Machine-learning estimates for known or invented materials (not calculations):

Calculations on RuAl on InGaP2(001) with ML-r2SCAN with HSE06 band edges (remark: this method failed a lab check) yield a Schottky barrier Φn of 0.9 eV.
With ML-r²SCAN, we obtain for MoMgRa2O6 (Fm-3m) a modulus of rigidity (G) of 75 GPa.
With ML-r2SCAN+rVV10, we obtain for a TiAl3(101)/NaBr(100) stack (remark: this method failed a lab check) a work of separation of 0.4 J/m².
With ML-r²SCAN, we obtain for Nb2FeGe6W4 (P6_3mc) a predicted band gap Eg of 0.0 eV.
With ML-HSE06, we obtain for a (001)-oriented surface of neodymium aluminate (NdAlO3) (Pnma) (from the bulk band edges) (remark: 4f levels left out) an E_vac − E_VBM of 7.5 eV.
With ML-r2SCAN with HSE06 band edges, we obtain for the AuIn2/Si(001) interface (remark: this method failed a lab check) a Schottky barrier Φn of 0.7 eV.
With ML-r2SCAN+D3, we obtain for non-crystalline Se-Ga-S (40 at.% Ga and 19 at.% S, balance Se) (remark: a learned potential made the glass) a formation energy per atom of -0.6 eV atom⁻¹.
Calculations on an O vacancy in ErLiO2 (C2/c) with ML-DD-RSH-CAM (remark: further charges may be stable; 4f levels left out) yield a (-1/0) acceptor level above the valence band of 7.1 eV.